* Sr2Ga3Fe9Ag4Pd4 [Pmmm]: ML-r²SCAN formation enthalpy -0.11 eV atom⁻¹
* ZrAg2MoP2 [Cm]: ML-GGA-PBEsol formation enthalpy -0.54 eV atom⁻¹